These notes report only estimates from a machine-learned model of what the named methods would give, not calculations or measurements. Some random noise has been added.

Method: estimated HSE06; property: association energy (energy released on pairing, with all species neutral); structure: a complex of Sc on the Si sublattice and Ge on the Si sublattice at nearest-neighbour separation in silicon; value: 0.0 eV.
At the estimated HSE06 level, the neutral-state binding energy for Si (Fd-3m) with La occupying one Si site sitting right next to one F atom in an interstitial position is 2.5 eV.
Based on estimated r2SCAN+rVV10, the relaxed separation energy per unit area for Sn(100) deposited over 9.5e14 Mn atoms per square centimetre on ZrN(001) (rock salt structure) (remark: this method has passed no lab check, and failed one on pairs that react) is estimated at 2.98 J/m2.
The estimated r2SCAN data give the segregation energy (final minus initial energy as the dopant leaves the semiconductor interior for the best interface site) for an interstitial C atom at an interface site in the Zr3Au/Si(110) stack (remark: an idealized interface) as -2.9 eV.
Property: total complex binding energy (summed formation energies of the neutral constituents minus that of the neutral cluster); system: the Ge4V cluster in Si; estimated HSE06 value: 1.4 eV.
Density functional theory with estimated HSE06 puts the neutral binding energy (referenced to the two isolated neutral defects, positive if pairing is favoured) for substitutional Bi on the Sc site next to one Cu atom in an interstitial position in bixbyite Sc2O3 at 1.0 eV.
The dopant segregation energy obtained with estimated r2SCAN for the Ag interstitial at an interface site in the CaGe (CrB type)/Ge(110) stack (remark: an idealized interface) is -1.4 eV.
With estimated HSE06, the binding energy of the added interstitial for a vacancy whose nearest neighbours include two Al in Ge (Fd-3m) after capturing a single Fe interstitial (remark: all defects neutral) is about 2.8 eV.
With estimated r2SCAN+rVV10, the relaxed film-substrate work of separation for Pd(001)/tetragonal zirconia-type ZrO2(101) with 7.7 atoms of H per square nanometre between film and substrate (remark: this method failed a lab check: a work of adhesion's change between two substrates) is 1.05 J/m2.
Note that the estimated r2SCAN segregation energy (energy change on moving the dopant from inside the semiconductor to its most stable interface site) for an extra Mn atom between lattice sites at the SiGe(110) face beneath a layer of Yb (remark: an idealized interface) is about -1.7 eV.
Method: estimated r2SCAN; property: dopant segregation energy (best interface site relative to the semiconductor interior, negative if the interface is preferred); structure: the Zr_i defect at the interface that Si(001) forms with Sb (remark: an idealized interface); value: -1.7 eV.
The predicted total binding energy for a cluster of one Mg and two Te substituted next to a vacancy in germanium (remark: all defects neutral), using estimated HSE06, is about 6.4 eV.
Within the estimated HSE06 approximation, the binding energy for the Fe_i defect and the Al-on-Ge substitution in adjacent positions in the SiGe, ordered as zinc blende (the real alloy is random) lattice (remark: all defects neutral) takes the value 1.1 eV.
Method: estimated HSE06; property: binding energy; structure: a substitutional Y atom and the S interstitial side by side in silicon (remark: all defects neutral); value: about 2.6 eV.
Q: What is the estimated HSE06 neutral-interstitial binding energy for a vacancy with three Al on neighbouring lattice sites in Ge (Fd-3m) with interstitial Au attached? A: about 4.8 eV.
Here the work of separation for rock salt-type TaN(110) coated with K(110), with 1.67 ML of S at the boundary (remark: this method has passed no lab check, and failed one on pairs that react) is given by estimated r2SCAN+rVV10 as 1.9 J/m².
As for bulk 2H-WSe2 with the N_i defect sitting right next to C occupying one Se site (remark: all defects neutral), the defect-pair binding energy with estimated HSE06 comes out at 2.2 eV.
